# Estimates from a network trained on simulations for known or invented materials (not calculations)

When O on Cl's site in Cs5Nb2S4Cl9 (Immm) is calculated with ML-HSE06 (remark: further charges may be stable), the transition level above valence band (0/-1) is 1.1 eV.
We ran ML-RPBE on a (201)-oriented surface of AgSb₅ (Cmmm) and found that its surface energy is 0.1 J/m2.
When a film of tetragonal BaTiO₃(110) on hexagonal SrAg₅(101̄0) is calculated with ML-r2SCAN+rVV10 (remark: this method failed a lab check), the work of separation is 1.3 J/m².
We ran ML-r²SCAN on a neutral Sn vacancy in In7Sn5 (Pmm2) (Sn-rich) and found that its formation energy is 0.2 eV.